Estimates, from a fitted model

Columns: ML-estimated index of refraction; ML-estimated enthalpy of formation from the elements [eV/atom]; ML-estimated modulus of elasticity [gigapascals]
Ca3Eu2H14O13 is 1.6, -1.95, 65
ZnFe2P2H2O10 is 1.9, -1.97, 130
Ta0.14Nb0.86FeO4 is 2.5, -2.42, 203
C0.17Ga0.83N is 2.2, -0.56, 219
Ba2Na2Cd9As6P2 is 3.7, -0.53, 63
KSbSi3O8 is 1.6, -2.69, 69
Ga1.9Sc0.1O3 is 1.9, -2.34, 217
RbAgC2N2 is 1.5, 0.04, 16.6
Y3Cu9(OH)19F8 is 1.7, -1.64, 86
MoS0.7Se1.3 is 4.0, -0.85, 87
hexagonal Co0.9Ni0.1O (P63mc) is 2.3, -1.29, 151